# ML estimates

Crystal  Theory  Remark  Schottky barrier Φn [eV]
monoclinic MoO2(010) deposited on La4Ti3O12(0001)  ML-r2SCAN+rVV10 with HSE06 band edges  this method failed a lab check  3.59
Fm-3m LaS(100) on Fd-3m ZnGa2O4(111)  ML-r2SCAN+rVV10 with HSE06 band edges  this method failed a lab check  0.01
TiAl(110) deposited on GaAs(110)  ML-r2SCAN+rVV10 with HSE06 band edges  this method failed a lab check  0.62
V2B3(010) deposited on TeO2(101), lattice match 2  ML-r2SCAN+rVV10 with HSE06 band edges  this method failed a lab check  1.53
W2C(101) deposited on t-HfO2(101)  ML-r2SCAN+rVV10 with HSE06 band edges  this method failed a lab check  2.32
SrPd5(0001) deposited on Cu2HgGeS4(001)  ML-r2SCAN+rVV10 with HSE06 band edges  this method failed a lab check  0.32
PtGe2(010) deposited on InTaO4(110)  ML-r2SCAN+rVV10 with HSE06 band edges  this method failed a lab check  1.63
hexagonal C(0001) deposited on Lu2O3(110)  ML-r2SCAN+rVV10 with HSE06 band edges  this method failed a lab check  4.06
I4/mmm In(101) on R-3m GeSb2Te4(0001)  ML-r2SCAN+rVV10 with HSE06 band edges  this method failed a lab check  -0.16
Fm-3m NbC(100) on P63mc AlN(11-20)  ML-r2SCAN+rVV10 with HSE06 band edges  this method failed a lab check  2.83
LiGa(111) deposited on ZnGa2O4(111)  ML-r2SCAN+rVV10 with HSE06 band edges  this method failed a lab check  0.45
NiSb2(010) deposited on Bi2O2Se(101)  ML-r2SCAN+rVV10 with HSE06 band edges  this method failed a lab check  -0.08
W2C(111) deposited on CaUO4(10-11)  ML-r2SCAN+rVV10 with HSE06 band edges  this method failed a lab check  0.55
TmAu(100) deposited on CdO(100), lattice match 2  ML-r2SCAN+rVV10 with HSE06 band edges  this method failed a lab check; 4f levels left out  -1.07
tetragonal MoO2(101) deposited on ZrSiO4(110)  ML-r2SCAN+rVV10 with HSE06 band edges  this method failed a lab check  2.15
TaRu(110) deposited on Ba2ZrO4(001)  ML-r2SCAN+rVV10 with HSE06 band edges  this method failed a lab check  0.22
ZrMo2(111) deposited on Rb2Se(111)  ML-r2SCAN+rVV10 with HSE06 band edges  this method failed a lab check  0.07
Ag(100) deposited on 6H SiC(10-10)  ML-r2SCAN+rVV10 with HSE06 band edges  this method failed a lab check  1.74
Ti(0001) deposited on SrCuAs(10-10)  ML-r2SCAN+rVV10 with HSE06 band edges  this method failed a lab check  0.59
Fm-3m YH2(111) on I-42d AgGaS2(101)  ML-r2SCAN+rVV10 with HSE06 band edges  this method failed a lab check  0.42
Pm-3m TmTl(110) on Fd-3m C(110)  ML-r2SCAN+rVV10 with HSE06 band edges  this method failed a lab check; 4f levels left out  4.38
YAg(110) deposited on monoclinic HfO2(111)  ML-r2SCAN+rVV10 with HSE06 band edges  this method failed a lab check  0.99
P63/mcm Hf5Ge3(10-10) on R-3m YOF(0001)  ML-r2SCAN+rVV10 with HSE06 band edges  this method failed a lab check  1.55
Hf2S(0001) deposited on SrTiO3(100)  ML-r2SCAN+rVV10 with HSE06 band edges  this method failed a lab check  0.08
CoSi2(111) deposited on LaSeF(0001)  ML-r2SCAN+rVV10 with HSE06 band edges  this method failed a lab check  0.56
HfSiS(001) deposited on La2O2S(01-11)  ML-r2SCAN+rVV10 with HSE06 band edges  this method failed a lab check  2.54
ZrS(001) deposited on AlTaO4(010)  ML-r2SCAN+rVV10 with HSE06 band edges  this method failed a lab check  0.71
Ti3SiC2(0001) deposited on BP(110)  ML-r2SCAN+rVV10 with HSE06 band edges  this method failed a lab check  1.15
AuSn4(001) deposited on Rb2P3(011)  ML-r2SCAN+rVV10 with HSE06 band edges  this method failed a lab check  1.05
TiAl(001) deposited on LaTaO4(100)  ML-r2SCAN+rVV10 with HSE06 band edges  this method failed a lab check  0.23
NbP(103) deposited on SbI3(01-12)  ML-r2SCAN+rVV10 with HSE06 band edges  this method failed a lab check  0.94
Ca(111) deposited on ZnGeAs2(110)  ML-r2SCAN+rVV10 with HSE06 band edges  this method failed a lab check  0.39